a-B26Co63Hf11 by ML-DFT (r2SCAN) (remark: a learned potential made the glass) → mass per unit volume 9.52 g/cm³